Estimates, from a fitted model

ML-estimated band gap [eV]
Si0.5Se1.5H2O3 = 4.2
SrLu2Se4 = 2.3
Cd3(SI)2 = 2.6
Cs2Cd3Se4 = 2.7
Tl3Nb2AsS11 = 1.7
Li2Ge2Te5 = 0.66
Cs2KLaI6 = 4.0
K0.99Na0.01SrPS4 = 3.8
Ga0.95In0.05As = 1.3
TlGeBr3 = 2.8
Cu0.93Ag1.07MnSnS4 = 1.6
Sr2Ga2O5 = 4.7
La3Zn2Ta3O14 = 4.1
Sr1.96Ca0.04NiTeO6 = 3.8
KGaTe1.98Se0.02 = 1.6
PrAgSe2 = 1.6